Sc6BP2 (P-62m); ML-r²SCAN; Drude plasma energy ħΩ_p: 1.89 eV
As8 Cu6 Sr1 Zn3 (Pmmm); ML-r²SCAN; Drude plasma energy ħΩ_p: 3.37 eV
Al1 Cu2 Ni1 (P4mm), (103) surface; ML-r²SCAN; work function Φ: 4.73 eV
La₀.₅Y₀.₅GaO₃/YAl₀.₂₅In₀.₇₅O₃ interface, (001) orientation, at the in-plane lattice constant of LaScO₃; an ML model of a dielectric-dependent hybrid with spin–orbit coupling (remark: this method failed a lab check); conduction band offset of YAl₀.₂₅In₀.₇₅O₃ with respect to La₀.₅Y₀.₅GaO₃: -0.20 eV
Y4Ni2Zn3 (C2/m), (010) surface; ML-r²SCAN; work function Φ: 3.39 eV
Au5 Pt1 Ru1 Sc6 Si2 Ti2 (Pbam); ML-r²SCAN; Drude plasma energy ħΩ_p: 2.33 eV
amorphous Si69La31 oxide; ML-r²SCAN+rVV10 (remark: a learned potential made the glass); elastic modulus: 70 GPa
Dy2S2Te (I4/mmm); ML-HSE; ε(0): 21.6